Surrogate-model predictions

1. Al2O3 [R-3c, rhombohedral], vacancy-assisted diffusion of substitutional tantalum on aluminum sites, corundum, singly negative: surrogate r²SCAN migration barrier 2.75 eV
2. Ga2O3 [C2/m, monoclinic], migration of the phosphorus interstitial, β-phase, singly negative: ML-r²SCAN migration barrier 0.94 eV
3. HfO2 [P21/c], Fe migration by the interstitial mechanism, monoclinic, charge 0: ML-predicted r²SCAN migration barrier 2.28 eV
4. ZnTe [F-43m, cubic], migration of the tantalum interstitial, zinc-blende, singly positive: estimated HSE migration barrier 1.41 eV